# Approximate values from a learned model for real and hypothetical materials (not simulated directly)

At the ML-r2SCAN with HSE06 band edges level, C on N's site in ScAlN2 (space group Pmc21) (remark: further charges may be stable) shows an ε(0/-) − E_v of 1.6 eV.
At the ML-hybrid DFT (HSE06) level, Au replacing Zn in ZnLaPO (space group #129) (remark: further charges may be stable) shows an ε(0/-) − E_v of 0.2 eV.
According to ML-DD-RSH-CAM, P replacing Se in CdCu2GeSe2S2 (space group #5) (remark: further charges may be stable) has an ε(0/-) − E_v of 0.9 eV.
According to ML-hybrid DFT (HSE06), C replacing Te in arsenic tritelluride (space group #12) (remark: further charges may be stable) has an ε(0/-) − E_v of 0.2 eV.
According to ML-hybrid DFT (HSE06), a K vacancy in NbLi4KO5 (space group #2) (remark: further charges may be stable) has an ε(0/-) − E_v of 0.7 eV.
At the ML-hybrid DFT (HSE06) level, As replacing Se in GaAgTeSe (space group #9) (remark: further charges may be stable) shows an ε(0/-) − E_v of 0.4 eV.
According to ML-r2SCAN with HSE06 band edges, Ge vacancy in Al3Ge10P3 (space group P3) (remark: further charges may be stable) has an ε(0/-) − E_v of 0.4 eV.
At the ML-r2SCAN with HSE06 band edges level, a Cu vacancy in CuBSe2 (space group #33) (remark: further charges may be stable) shows an ε(0/-) − E_v of 0.1 eV.
According to ML-DD-RSH-CAM, a H interstitial defect in aluminium tantalate (space group #60) (remark: further charges may be stable) has an ε(0/-) − E_v of 5.9 eV.
According to ML-hybrid DFT (HSE06), Se vacancy in Dy2MgSe4 (space group Fd-3m) (remark: further charges may be stable; 4f levels left out) has an ε(0/-) − E_v of 2.6 eV.
According to ML-r2SCAN with HSE06 band edges, Nb replacing In in In4As3P (space group #215) (remark: further charges may be stable) has an ε(0/-) − E_v of 1.0 eV.
At the ML-r2SCAN with HSE06 band edges level, Al on As's site in CaZn(AsO4)H (space group C2/c) (remark: further charges may be stable) shows an ε(0/-) − E_v of 3.1 eV.
At the ML-r2SCAN with HSE06 band edges level, antisite Nb on the Sc sublattice in scandium niobate (space group #13) (remark: further charges may be stable) shows an ε(0/-) − E_v of 4.6 eV.
At the ML-hybrid DFT (HSE06) level, an In vacancy in In3AsO4 (space group #173) (remark: further charges may be stable) shows an ε(0/-) − E_v of 0.1 eV.
At the ML-DD-RSH-CAM level, antisite S on the In sublattice in In2GeS (space group #122) (remark: further charges may be stable) shows an ε(0/-) − E_v of 0.5 eV.
At the ML-hybrid DFT (HSE06) level, a H interstitial defect in CdMg2TeSe2 (space group #9) (remark: further charges may be stable) shows an ε(0/-) − E_v of 1.6 eV.
According to ML-r2SCAN with HSE06 band edges, antisite Se on the B sublattice in Te2GaBSe4 (space group #82) (remark: further charges may be stable) has an ε(0/-) − E_v of 0.7 eV.
According to ML-hybrid DFT (HSE06), Lu replacing Zn in Cd2Zn2TeSe3 (space group #9) (remark: further charges may be stable) has an ε(0/-) − E_v of 2.1 eV.
At the ML-r2SCAN+rVV10 with HSE06 band edges level, a N vacancy in boron nitride (space group #156) (remark: further charges may be stable) shows an ε(0/-) − E_v of 4.3 eV.
According to ML-hybrid DFT (HSE06), Mn replacing Zn in BaZn2As2O8 (space group #14) (remark: further charges may be stable) has an ε(0/-) − E_v of 4.9 eV.
According to ML-PBE0, Nb on Si's site in Si2N2O (space group Cmc21) (remark: further charges may be stable) has an ε(0/-) − E_v of 5.2 eV.
At the ML-hybrid DFT (HSE06) level, Mn replacing In in indium antimonate (space group #14) (remark: further charges may be stable) shows an ε(0/-) − E_v of 2.3 eV.
According to ML-r2SCAN+rVV10 with HSE06 band edges, Mg on Al's site in AgCd2AlTe4 (space group I-42m) (remark: further charges may be stable) has an ε(0/-) − E_v of 0.1 eV.
At the ML-r2SCAN with HSE06 band edges level, Sn on Bi's site in Bi3Co5O12 (space group Ia-3d) (remark: further charges may be stable) shows an ε(0/-) − E_v of 1.7 eV.